Rough figures, taken from calculations and perturbed at random.

Approximate r2SCAN+rVV10 with HSE06 band edges predicts the CBO (top layer − the bottom layer) for WSTe on HfNBr to be 1.8 eV.
At the approximate r2SCAN+rVV10 with HSE06 band edges level, the CBO (top layer − the bottom layer) for monolayer W0.75Mo0.25Te2 stacked on monolayer HfSSe (remark: unreliable, as it has next to no gap) is about 0.54 eV.
Approximate r2SCAN+rVV10 with HSE06 band edges | monolayer PtSTe stacked on monolayer PdS2 | CBO (top layer − the bottom layer) | 0.2 eV
The CBO (top layer − the bottom layer) that approximate r2SCAN+rVV10 with HSE06 band edges assigns to LaOBr on LaOI is 0.44 eV.
In this work, the CBO (top layer − the bottom layer) for monolayer In2Se3-tet stacked on monolayer PtSTe at the approximate r2SCAN+rVV10 with HSE06 band edges level is -0.6 eV.
Question: For monolayer LaOBr stacked on monolayer WSe2, what is the CBO (top layer − the bottom layer) in approximate r2SCAN+rVV10 with HSE06 band edges? Answer: 0.75 eV.
In the case of monolayer ZrS2 stacked on monolayer SnSe (remark: unreliable, as it has next to no gap), the CBO (top layer − the bottom layer) from approximate r2SCAN+rVV10 with HSE06 band edges is about -0.86 eV.
With exchange and correlation described by approximate r2SCAN+rVV10 with HSE06 band edges, the CBO (top layer − the bottom layer) for monolayer W0.75Mo0.25Te2 stacked on monolayer MoTe2 is about -0.01 eV.
Next is MoSSe on Mo0.25W0.75Te2, where approximate r2SCAN+rVV10 with HSE06 band edges puts the CBO (top layer − the bottom layer) at about -0.2 eV.
